Neural-network predictions for real and hypothetical materials (not simulated directly).

ML-r2SCAN+U run on BaCo₂P₂O₈ (P2₁/c, monoclinic) (remark: without LO-TO splitting) finished: highest Γ-point phonon frequency = 1163 1/cm
ML-PBEsol+U run on W4B6O15 (R3) (remark: without LO-TO splitting) finished: highest Γ-point phonon frequency = 1389 1/cm